Estimates for ideal, clean interfaces

| Formula | Theory | Remark | Work of separation [J/m²] |
|---|---|---|---|
| R-3c GaF3(01-12) on P2/c InNbO4(010) | surrogate r2SCAN+rVV10 | - | 1.2 |
| P-3m1 SrZn2As2(10-11) on I-42d AgGaSe2(110) | surrogate r2SCAN+rVV10 | - | 0.48 |
| CoSn (20-21) [P6/mmm] grown on PtIn2 (111) [Fm-3m] | surrogate r2SCAN+rVV10 | - | 1.57 |
| Nb3Pt (110) [Pm-3n] grown on RuAl (110) [Pm-3m] | surrogate r2SCAN+rVV10 | - | 4.71 |
| Fm-3m Pd(111) on R-3m LaCuO2(01-12) | surrogate r2SCAN+rVV10 | this method failed a lab check: work of separation | 1.47 |
| Im-3m V(110) on P4/mmm CoPt(100) | surrogate r2SCAN+rVV10 | - | 5.3 |
| Ti (10-10) [P63/mmc] grown on Ag2BaGeS4 (001) [I-42m] | surrogate r2SCAN+rVV10 | this method failed a lab check: work of separation | 2.97 |
| Ti3Ge (110) [I-4] grown on Pd (110) [Fm-3m] | surrogate r2SCAN+rVV10 | - | 4.37 |
| P63/mmc WB2(0001) on R-3m CuInO2(01-12) | surrogate r2SCAN+rVV10 | this method failed a lab check: work of separation | 2.66 |
| Fm-3m Al(100) on P6/mmm LaGa2(10-11) | surrogate r2SCAN+rVV10 | - | 1.97 |
| Pm-3m TiRe(100) on P63/mmc WB2(0001) | surrogate r2SCAN+rVV10 | - | 6.31 |
| TiSe2 (0001) [P-3m1] grown on Li2Te (110) [Fm-3m] | surrogate r2SCAN+rVV10 | this method failed a lab check: work of separation | 0.3 |